Machine-learned estimates follow: all values approximate what the named method would give, and none is a calculation or measurement. Some random noise has been added.

With the ML-estimated HSE06 functional, the defect-pair binding energy (all species neutral, positive for attraction) for C on the S sublattice immediately neighbouring an added Ru atom on top of the layer in monolayer MoS2 works out to 2.5 eV.
Density functional theory with ML-estimated HSE06 puts the association energy (energy released on pairing, with all species neutral) for the first-neighbour pair formed by one Ti atom in an interstitial position and the Zn_Ti substitutional defect in rutile TiO2 at 4.73 eV.
Result for one Sc atom in an interstitial position adjacent to H on the O sublattice in rock-salt MgO, ML-estimated HSE06 level, complex binding energy (sum of the two neutral formation energies minus that of the neutral pair): about 3.70 eV.
System: the centre in zircon, ZrSiO4 resulting from the capture of an extra N atom between lattice sites by a vacant O site; functional: ML-estimated HSE06; binding energy (separated minus paired, all defects neutral): 7.0 eV.
